Surrogate-model predictions

{"formula": "film of Ga (010) on orthorhombic perovskite-type YAlO₃ (001)", "xc": "ML-estimated r2SCAN+rVV10", "remark": "this method failed a lab check: a work of adhesion's change between two substrates", "interfacial cleavage energy [J/m^2]": 1.03}
{"formula": "RuAl(110) on Ca-ended CaTiO3(010) (orthorhombic perovskite structure)", "xc": "ML-estimated r2SCAN+rVV10", "remark": "this method failed a lab check: a work of adhesion's change between two substrates", "interfacial cleavage energy [J/m^2]": 1.08}
{"formula": "I-43d Cu₁₅Si₄ (100)/Fm-3m ZrN (100)", "xc": "ML-estimated r2SCAN+rVV10", "work of separation (WoS) [J/m^2]": 2.22}
{"formula": "R-3m PdCoO₂ (0001)/I4/mmm Sr₄As₂O (101)", "xc": "ML-estimated r2SCAN+rVV10", "remark": "this method failed a lab check: work of separation", "work of separation (WoS) [J/m^2]": 2.54}
{"formula": "Fd-3m LaRh₂ (100)/P6₃mc ZnO (11-20)", "xc": "ML-estimated r2SCAN+rVV10", "remark": "this method failed a lab check: work of separation", "work of separation (WoS) [J/m^2]": 2.14}
{"formula": "I4/mmm SrGa4(101) on P63/mmc CuS(0001)", "xc": "ML-estimated r2SCAN+rVV10", "work of separation (WoS) [J/m^2]": 1.51}
{"formula": "F-43m NiMnSb (100)/Fm-3m Fe₃Al (110)", "xc": "ML-estimated r2SCAN+rVV10", "work of separation (WoS) [J/m^2]": 3.25}
{"formula": "I4₁md NbP (001)/P4/nmm AgLaOS (001)", "xc": "ML-estimated r2SCAN+rVV10", "remark": "this method failed a lab check: work of separation", "work of separation (WoS) [J/m^2]": 2.71}
{"formula": "P63/mmc Mg(10-10) on I4/mmm Ba4Sb2O(101)", "xc": "ML-estimated r2SCAN+rVV10", "remark": "this method failed a lab check: work of separation", "work of separation (WoS) [J/m^2]": 0.78}
{"formula": "Pm-3m YbIn(110) on P63/mmc LiO(11-20)", "xc": "ML-estimated r2SCAN+rVV10", "remark": "this method failed a lab check: work of separation", "work of separation (WoS) [J/m^2]": 3.59}
{"formula": "F-43m ErAuSn(110) on Fm-3m NaF(100)", "xc": "ML-estimated r2SCAN+rVV10", "work of separation (WoS) [J/m^2]": 0.7}
{"formula": "Im-3m K (111)/P6₃/mmc Zr (0001)", "xc": "ML-estimated r2SCAN+rVV10", "work of separation (WoS) [J/m^2]": 0.98}
{"formula": "Fm-3m TaC(100) on Fm-3m CaS(100)", "xc": "ML-estimated r2SCAN+rVV10", "remark": "this method failed a lab check: work of separation", "work of separation (WoS) [J/m^2]": 0.63}
{"formula": "Pbam Ru₅Si₃ (010)/Fm-3m CeO₂ (110)", "xc": "ML-estimated r2SCAN+rVV10", "remark": "this method failed a lab check: work of separation", "work of separation (WoS) [J/m^2]": 2.79}
{"formula": "Fm-3m Rh₂P (100)/Fd-3m ZrW₂ (111)", "xc": "ML-estimated r2SCAN+rVV10", "work of separation (WoS) [J/m^2]": 6.11}
{"formula": "I4₁md TaAs (001)/P2₁3 RuGe (100)", "xc": "ML-estimated r2SCAN+rVV10", "remark": "this method failed a lab check: work of separation", "work of separation (WoS) [J/m^2]": 4.8}